# Output of a DFT surrogate for known or invented materials (not calculations)

Calculations on the thallium lithium uranium telluride Tl<sub>2</sub>LiUTe<sub>4</sub> (P2/m, No. 10) with ML-r2SCAN+rVV10 shifted to the HSE06 gap yield an optical birefringence (λ → ∞) of 0.5. With ML-r2SCAN+U shifted to the HSE06 gap, we obtain for CaNi(SO<sub>3</sub>)<sub>2</sub> (C2/c, No. 15) an optical birefringence (λ → ∞) of 0.12. With ML-r2SCAN+U shifted to the HSE06 gap, we obtain for Ba<sub>2</sub>CoSbO<sub>6</sub> (C2/m, No. 12) an optical birefringence (λ → ∞) of 0.14. With ML-r2SCAN+rVV10 shifted to the HSE06 gap, we obtain for BaBrF (Cmme, No. 67) an optical birefringence (λ → ∞) of 0.023. Calculations on the cadmium nickel chloride CdNiCl<sub>4</sub> (P-1, No. 2) with ML-r2SCAN+rVV10 shifted to the HSE06 gap yield an optical birefringence (λ → ∞) of 0.07. Calculations on the lead gallium fluoride Pb<sub>5</sub>Ga<sub>3</sub>F<sub>19</sub> (I4cm, No. 108) with ML-r2SCAN shifted to the HSE06 gap yield an optical birefringence (λ → ∞) of 0.009. Calculations on Na<sub>2</sub>TiSi<sub>3</sub>O<sub>9</sub> (R3, No. 146) with ML-r2SCAN shifted to the HSE06 gap yield an optical birefringence (λ → ∞) of 0.027. With ML-r2SCAN shifted to the HSE06 gap, we obtain for Rb2F3 (Imma) an optical birefringence (λ → ∞) of 0.22. Calculations on the rubidium aluminum hafnium oxide RbAlHfO<sub>4</sub> (P4/nmm, No. 129) with ML-r2SCAN shifted to the HSE06 gap yield an optical birefringence (λ → ∞) of 0.03. With ML-r2SCAN shifted to the HSE06 gap with spin–orbit coupling, we obtain for BiBS<sub>3</sub>O<sub>9</sub> (P2<sub>1</sub>/c, No. 14) an optical birefringence (λ → ∞) of 0.08. Calculations on KMgCoO4F (C2/c) with ML-r2SCAN+U shifted to the HSE06 gap yield an optical birefringence (λ → ∞) of 0.3. Calculations on EuZn<sub>2</sub>BI<sub>2</sub>O<sub>12</sub> (P2<sub>1</sub>2<sub>1</sub>2<sub>1</sub>, No. 19) with ML-r2SCAN shifted to the HSE06 gap yield an optical birefringence (λ → ∞) of 0.05. With ML-r2SCAN shifted to the HSE06 gap with spin–orbit coupling, we obtain for RbAtF<sub>2</sub> (R-3m, No. 166) an optical birefringence (λ → ∞) of 0.23. With ML-r2SCAN+rVV10 shifted to the HSE06 gap, we obtain for S6H5Br2VO (P21/c) an optical birefringence (λ → ∞) of 0.3. With ML-r2SCAN shifted to the HSE06 gap, we obtain for the rubidium beryllium oxide Rb<sub>4</sub>BeO<sub>3</sub> (Pc, No. 7) an optical birefringence (λ → ∞) of 0.023. Calculations on the magnesium selenide MgSe (P6<sub>3</sub>/mmc, No. 194) with ML-r2SCAN shifted to the HSE06 gap yield an optical birefringence (λ → ∞) of 0.013. Calculations on SiAs2 (Pbam) with ML-r2SCAN+rVV10 shifted to the HSE06 gap yield an optical birefringence (λ → ∞) of 0.20. Calculations on PtSeCl<sub>2</sub> (P-1, No. 2) with ML-r2SCAN+rVV10 shifted to the HSE06 gap yield an optical birefringence (λ → ∞) of 0.4. With ML-r2SCAN shifted to the HSE06 gap, we obtain for the barium dysprosium vanadium oxide Ba<sub>2</sub>DyV<sub>3</sub>O<sub>11</sub> (P2<sub>1</sub>/c, No. 14) an optical birefringence (λ → ∞) of 0.05. With ML-r2SCAN+U shifted to the HSE06 gap, we obtain for SrFeSi<sub>2</sub>O<sub>6</sub> (C222<sub>1</sub>, No. 20) an optical birefringence (λ → ∞) of 0.017. Calculations on Au(SeO<sub>3</sub>)Cl (P-1, No. 2) with ML-r2SCAN+rVV10 shifted to the HSE06 gap yield an optical birefringence (λ → ∞) of 0.4. With ML-r2SCAN+U shifted to the HSE06 gap, we obtain for BaNi<sub>2</sub>O<sub>3</sub>(O<sub>2</sub>) (P4<sub>2</sub>/mcm, No. 132) an optical birefringence (λ → ∞) of 0.4. With ML-r2SCAN+rVV10 shifted to the HSE06 gap, we obtain for Tl<sub>2</sub>Po<sub>2</sub>S<sub>3</sub> (P-1, No. 2) an optical birefringence (λ → ∞) of 0.6. With ML-r2SCAN shifted to the HSE06 gap, we obtain for SrLi<sub>6</sub>CaTe<sub>2</sub>O<sub>12</sub> (P1, No. 1) an optical birefringence (λ → ∞) of 0.03.